Approximate values from a learned model for materials that may not exist (not first-principles results)

Q: What does ML-hybrid DFT (HSE06) give for oxygen replacing phosphorus (O_{P}) in As2 Ca1 Ge2 Mg3 P6 Si2 (Pc, no. 7) (remark: further charges may be stable)?
A: The transition level above valence band (+1/0) is 0.92 eV.